Estimated by a model fitted to DFT

ML-predicted HSE06 predicts that the complex formed by Li in an interstitial position and vanadium in an interstitial position in bixbyite indium oxide has a pairing energy (isolated defects minus complex) for Fermi level at the host's own trapped hole's level of -0.84 eV.

surrogate HSE06 predicts that one Sn atom in place of a host Hf atom as a nearest neighbour of C at a site normally held by Hf in monoclinic HfO2 (remark: shallow levels aren't counted) has a thermodynamic -2/-4 level above the valence band of 4.63 eV.

estimated HSE06 gives Al on Si's site next to Be on Si's site in 3C-SiC a fixed-charge binding energy for Al_Si(-1) + Be_Si(-2) → Al_Si–Be_Si(-3) of -1.03 eV.

ML-estimated HSE06 predicts that the nearest-neighbour configuration of the Pd_Si substitutional defect and one Pt atom in place of a host Si atom in silicon (remark: shallow levels aren't counted) has a +2/+1 transition level relative to the CBM (downward) of 1.08 eV.

ML-HSE06 gives the 1NN complex of Cl at a site normally held by N with O at a site normally held by N in wurtzite AlN a fixed-charge binding energy (q = +1) of 1 eV.

surrogate r2SCAN predicts that C migration by the vacancy mechanism in Rh (space group Fm-3m) (fcc, on Rh's site, paired with a vacancy of Rh) has a migration enthalpy of 1.28 eV.

estimated r2SCAN predicts that Se hopping via vacancies in CdTe (space group F-43m) (zinc-blende, on Te's site, paired with a vacancy of Te, charge +2) has a migration barrier of 1.23 eV.

ML-estimated HSE06 predicts that Na occupying one Zn site directly beside interstitial N in zinc-blende ZnS (space group F-43m) has a binding energy (positive if they attract) (Fermi level at mid-gap) of 0.12 eV.